Machine-learning estimates, not calculations

crystal	method	remark	result
cubic ScPt3(110) covered by face-centered cubic platinum(100)	surrogate r2SCAN+rVV10	-	interface separation energy 4.38 J/m2
P63/mmc Zn(0001) on I4/mmm La2O2Te(101)	surrogate r2SCAN+rVV10	this method failed a lab check: work of separation	interface separation energy 0.69 J/m2
rhombohedral Ga7Te10(01-12) covered by 3C-Ag(100)	surrogate r2SCAN+rVV10	this method failed a lab check: work of separation	interface separation energy 1.03 J/m2
Pm-3n Mo3Ge(100) on Immm V3B4(001)	surrogate r2SCAN+rVV10	-	interface separation energy 5.18 J/m2
gallium(010)/lithium niobate-structured lithium tantalate (11−20)	surrogate r2SCAN+rVV10	this method failed a lab check: a work of adhesion's change between two substrates	work of interfacial separation per unit area 0.88 J/m2
Pm-3m BaZrO3(100) on Pbam PbZrO3(001)	surrogate r2SCAN+rVV10	-	interface separation energy 2.63 J/m2
I4/mcm CuAl2(110) on P63/mmc MoSe2(0001)	surrogate r2SCAN+rVV10	this method failed a lab check: work of separation	interface separation energy 0.52 J/m2
α-Ge3N4(10-10) covered by L12 ThRh3(110)	surrogate r2SCAN+rVV10	this method failed a lab check: work of separation	interface separation energy 3.51 J/m2
cubic lanthanum nitride (100) covered by cubic zirconium dodecaboride (100)	surrogate r2SCAN+rVV10	this method failed a lab check: work of separation	interface separation energy 3.49 J/m2
Cu3Au(111)/S-ended 211 MAX-structured Ti2SC(0001)	surrogate r2SCAN+rVV10	this method has passed no lab check, and failed one on pairs that react	work of interfacial separation per unit area 1.51 J/m2
P-62m Pd2Ge(10-10) on Fm-3m Rb2TeCl6(110)	surrogate r2SCAN+rVV10	this method failed a lab check: work of separation	interface separation energy 0.45 J/m2
orthorhombic Nb3B4(101) covered by tetragonal tungsten disilicide (001)	surrogate r2SCAN+rVV10	-	interface separation energy 4.06 J/m2
rhombohedral cesium oxide (0001) covered by tetragonal digallium pentatelluride (100)	surrogate r2SCAN+rVV10	-	interface separation energy 0.38 J/m2
cubic scandium dodecaboride (110) covered by A15 tungsten(110)	surrogate r2SCAN+rVV10	-	interface separation energy 5.63 J/m2
Cu3Au-type HfIr3(110) covered by L12 PaIr3(100)	surrogate r2SCAN+rVV10	-	interface separation energy 5.39 J/m2
cubic LaRh2(110) covered by hexagonal tantalum disilicide (10-10)	surrogate r2SCAN+rVV10	-	interface separation energy 4.37 J/m2
Pnma SrSnO3(010) on Fd-3m ZnCr2O4(100)	surrogate r2SCAN+rVV10	-	interface separation energy 2.38 J/m2
I-42d CuBS2(101) on P2/c InNbO4(110)	surrogate r2SCAN+rVV10	-	interface separation energy 0.96 J/m2
face-centered cubic gold(100) covered by hexagonal titanium monoselenide (10-10)	surrogate r2SCAN+rVV10	-	interface separation energy 1.46 J/m2
cubic germanium(111) covered by cubic sodium bromide (100)	surrogate r2SCAN+rVV10	-	interface separation energy 0.34 J/m2
β-DyH2(110) covered by body-centered cubic molybdenum(110)	surrogate r2SCAN+rVV10	-	interface separation energy 2.52 J/m2
B2 HoHg(111) covered by trigonal discandium carbide (10-10)	surrogate r2SCAN+rVV10	-	interface separation energy 2.27 J/m2
monoclinic Pd7Se2(10-1) covered by hexagonal Ti2InN(0001)	surrogate r2SCAN+rVV10	-	interface separation energy 4.65 J/m2
trigonal titanium diselenide (0001) covered by AlB2-type ThNi2(10-11)	surrogate r2SCAN+rVV10	-	interface separation energy 1.65 J/m2
orthorhombic palladium monosilicide (101) covered by cubic iron(II,III) oxide (100)	surrogate r2SCAN+rVV10	-	interface separation energy 1.67 J/m2
tetragonal Ba2OTe(001) covered by GdFeO3-type SRO(010)	surrogate r2SCAN+rVV10	this method failed a lab check: work of separation	interface separation energy 0.88 J/m2
face-centered cubic rhodium(111) covered by titanium disilicide (001) (Fddd)	surrogate r2SCAN+rVV10	-	interface separation energy 5.53 J/m2
orthorhombic aluminum tetraoxycarbide (010) covered by tetragonal Ta2Se(001)	surrogate r2SCAN+rVV10	this method failed a lab check: work of separation	interface separation energy 0.23 J/m2
P4/mmm TaRu(101) on P-3m1 Sc2C(10-10)	surrogate r2SCAN+rVV10	-	interface separation energy 2.82 J/m2
Pmmn Cu3Sn(100) on Pm-3m NbIr3(110)	surrogate r2SCAN+rVV10	-	interface separation energy 3.85 J/m2
orthorhombic zinc monoarsenide (001) covered by cubic LiZn(111)	surrogate r2SCAN+rVV10	this method failed a lab check: work of separation	interface separation energy 1.31 J/m2
hexagonal LaCu2(10-10) covered by cubic vanadium dihydride (110)	surrogate r2SCAN+rVV10	-	interface separation energy 2.61 J/m2